At the ML-r2SCAN level, Be5Zn2Cd2Te6Se3 (Cmm2) shows an average lattice thermal conductivity κL at 300 K without isotope scattering (Boltzmann transport equation, r2SCAN) of 7.9 W/m-K.

At the ML-r2SCAN level, CaAlSi4N7 (P63mc) shows an average lattice thermal conductivity κL at 300 K without isotope scattering (Boltzmann transport equation, r2SCAN) of 15.8 W/m-K.

According to ML-r2SCAN+U, Al4Sb4Se9O3 (C2/m) (300 K) has a lattice contribution to thermal conductivity in the isotopically pure limit of 2.46 W/m-K.

According to ML-r2SCAN+rVV10, Cs3VO4 (Pnma) (at 300 K) has a lattice contribution to thermal conductivity in the isotopically pure limit of 0.53 W/m-K.

According to ML-r2SCAN, BaAl2Se4 (I422) (300 K) has a lattice contribution to thermal conductivity in the isotopically pure limit of 2.78 W/m-K.

At the ML-r2SCAN+rVV10 level, La12Al3InO24 (Cmc21) shows an average lattice thermal conductivity κL at 300 K without isotope scattering (Boltzmann transport equation, r2SCAN) of 2.09 W/m-K.

According to ML-r2SCAN, CaAgP (Pnma) (300 K) has a lattice contribution to thermal conductivity in the isotopically pure limit of 1.69 W/m-K.

At the ML-r2SCAN level, Al9Bi2Sb9 (R3m) shows an average lattice thermal conductivity κL at 300 K without isotope scattering (Boltzmann transport equation, r2SCAN) of 14.9 W/m-K.

At the ML-r2SCAN+U+rVV10 level, LiGaUBr6 (P-31c) (300 K) shows a lattice contribution to thermal conductivity in the isotopically pure limit of 0.46 W/m-K.

According to ML-r2SCAN+U, V6CrAu3O19 (P-6) (300 K) has a lattice contribution to thermal conductivity in the isotopically pure limit of 2.38 W/m-K.

At the ML-r2SCAN+U level, Zn2Mn3O8 (Pmn21) (300 K) shows a lattice contribution to thermal conductivity in the isotopically pure limit of 13.0 W/m-K.

At the ML-r2SCAN+rVV10 level, HgGeSe2 (Pmc21) shows an average lattice thermal conductivity κL at 300 K without isotope scattering (Boltzmann transport equation, r2SCAN) of 0.79 W/m-K.

At the ML-r2SCAN+rVV10 level, Cd5SiAg2S7O4 (Fmm2) shows an average lattice thermal conductivity κL at 300 K without isotope scattering (Boltzmann transport equation, r2SCAN) of 0.62 W/m-K.

At the ML-r2SCAN+rVV10 level, CdAl4P4S (R3m) shows an average lattice thermal conductivity κL at 300 K without isotope scattering (Boltzmann transport equation, r2SCAN) of 20.9 W/m-K.

At the ML-r2SCAN+rVV10 level, Rb2MgGeTe4 (I-42m) shows an average lattice thermal conductivity κL at 300 K without isotope scattering (Boltzmann transport equation, r2SCAN) of 1.23 W/m-K.

According to ML-r2SCAN, Mg3In7O13F (R3c) (300 K) has a lattice contribution to thermal conductivity in the isotopically pure limit of 7.7 W/m-K.

According to ML-r2SCAN, KGaGeO4 (P31c) (300 K) has a lattice contribution to thermal conductivity in the isotopically pure limit of 1.76 W/m-K.

At the ML-r2SCAN+rVV10 level, BaAuInS3 (Cmcm) (temperature: 300) shows an average lattice thermal conductivity κL at 300 K without isotope scattering (Boltzmann transport equation, r2SCAN) of 1.02 W/m-K.

According to ML-r2SCAN, LiSi2C2 (R-3m) has an average lattice thermal conductivity κL at 300 K without isotope scattering (Boltzmann transport equation, r2SCAN) of 42 W/m-K.

According to ML-r2SCAN, lithium triniobate (P21/c) (temperature: 300) has an average lattice thermal conductivity κL at 300 K without isotope scattering (Boltzmann transport equation, r2SCAN) of 2.56 W/m-K.

At the ML-r2SCAN+U level, NbTiO3 (Pnma) (300 K) shows a lattice contribution to thermal conductivity in the isotopically pure limit of 9.0 W/m-K.

According to ML-r2SCAN, erbium stannate pyrochlore (300 K) has a lattice contribution to thermal conductivity in the isotopically pure limit of 3.04 W/m-K.

At the ML-r2SCAN level, dysprosium oxide (Pnma) (300 K) shows a lattice contribution to thermal conductivity in the isotopically pure limit of 3.4 W/m-K.

According to ML-r2SCAN, K3BAs2 (C2/c) (300 K) has a lattice contribution to thermal conductivity in the isotopically pure limit of 0.73 W/m-K.

According to ML-r2SCAN+U, La2Si3H2O7 (R-3c) (300 K) has a lattice contribution to thermal conductivity in the isotopically pure limit of 3.5 W/m-K.

At the ML-r2SCAN level, Ag3GaSnO5 (P21/c) (300 K) shows a lattice contribution to thermal conductivity in the isotopically pure limit of 5.5 W/m-K.

At the ML-r2SCAN level, NiCoP2S6 (C2) (at 300 K) shows a lattice contribution to thermal conductivity in the isotopically pure limit of 4.3 W/m-K.

At the ML-r2SCAN level, Li3GeSe3S (Cm) (300 K) shows a lattice contribution to thermal conductivity in the isotopically pure limit of 3.05 W/m-K.

At the ML-r2SCAN+rVV10 level, RbCu3Te2 (P-1) (temperature: 300) shows an average lattice thermal conductivity κL at 300 K without isotope scattering (Boltzmann transport equation, r2SCAN) of 0.58 W/m-K.

According to ML-r2SCAN+U, La2CoO5 (P1) (300 K) has a lattice contribution to thermal conductivity in the isotopically pure limit of 2.58 W/m-K.

According to ML-r2SCAN, NaLiSbAs (Pna21) (temperature: 300) has an average lattice thermal conductivity κL at 300 K without isotope scattering (Boltzmann transport equation, r2SCAN) of 1.16 W/m-K.

According to ML-r2SCAN+rVV10, BaAu2SiO3S (P1) (at 300 K) has a lattice contribution to thermal conductivity in the isotopically pure limit of 1.31 W/m-K.